# A fitted model's guesses for materials that may not exist (not simulated directly)

Q: What does ML-r2SCAN+rVV10 give for amorphous TiO2-ZrO2-Sc2O3 (29.9 mol% ZrO2 and 7 mol% Sc2O3, balance TiO2) (remark: a learned potential made the glass)?
A: The average bond distance is 2.027 Å.